Compound  Functional  Remark  Density [g/cm³]
glassy HfAlOxNy (Hf:Al = 92:8, O:N = 70:30)  ML-r²SCAN+rVV10  a learned potential made the glass  9.54
melt-quenched amorphous C8Co11Fe67Zr14  ML-r²SCAN  a learned potential made the glass  7.48